Within ML-r²SCAN with HSE06 band edges, Gd on Zn's site in Sr2ZnO3 in Pnma (in the growth that favours it most) (remark: further charges may be stable) is found to have a ΔEf(q = 0) with the Fermi energy at the VBM of 2.74 eV.
Y on Zr's site in Zr2N2Se in P63/mmc (in the growth that favours it most) was studied in ML-r²SCAN with HSE06 band edges (remark: further charges may be stable), where its ΔEf(q = 0) with the Fermi energy at the VBM equals 1.19 eV.
Br on O's site in PbTeO4 in Pbcm (in the growth that favours it most) was studied in ML-r²SCAN with HSE06 band edges (remark: further charges may be stable), where its ΔEf(q = 0) with the Fermi energy at the VBM equals 2.65 eV.
S_Cd in ordered Cd0.25Mg0.75S in #115 (growth conditions giving the lowest defect formation energy) was studied in ML-r²SCAN+rVV10 with HSE06 band edges (remark: further charges may be stable), where its ΔEf(q = 0) with the Fermi energy at the VBM equals 2.26 eV.
Within ML-r²SCAN with HSE06 band edges, Cd_Cu in copper cadmium germanium sulfide in #121 (growth conditions giving the lowest defect formation energy) (remark: further charges may be stable) is found to have a ΔEf(q = 0) with the Fermi energy at the VBM of 1.31 eV.
Se_Ag in AgZnBSe3 in #24 (growth conditions giving the lowest defect formation energy) was studied in ML-r²SCAN+rVV10 with HSE06 band edges (remark: further charges may be stable), where its ΔEf(q = 0) with the Fermi energy at the VBM equals 1.70 eV.
Within ML-r²SCAN with HSE06 band edges, V_Ga in ZnCa2GaO4F in #140 (growth conditions giving the lowest defect formation energy) (remark: further charges may be stable) is found to have a ΔEf(q = 0) with the Fermi energy at the VBM of 4.41 eV.
Within ML-r²SCAN+rVV10 with HSE06 band edges, Zn_Mg in MgZn2Te3 in #36 (growth conditions giving the lowest defect formation energy) (remark: further charges may be stable) is found to have a ΔEf(q = 0) with the Fermi energy at the VBM of 0.00 eV.
Si_Ga in BGaSb2 in #122 (growth conditions giving the lowest defect formation energy) was studied in ML-r²SCAN+rVV10 with HSE06 band edges (remark: further charges may be stable), where its ΔEf(q = 0) with the Fermi energy at the VBM equals 1.35 eV.
Within ML-r²SCAN with HSE06 band edges, V_K in Rb3KZn2Sn2 in #6 (growth conditions giving the lowest defect formation energy) (remark: further charges may be stable) is found to have a ΔEf(q = 0) with the Fermi energy at the VBM of 0.82 eV.
Within ML-r²SCAN with HSE06 band edges, Au_Cu in Dy3CuGeSe7 in #173 (growth conditions giving the lowest defect formation energy) (remark: further charges may be stable) is found to have a ΔEf(q = 0) with the Fermi energy at the VBM of 0.83 eV.
Within ML-r²SCAN with HSE06 band edges, Al on Si's site in ZrPtSi in F-43m (in the growth that favours it most) (remark: further charges may be stable) is found to have a ΔEf(q = 0) with the Fermi energy at the VBM of 0.67 eV.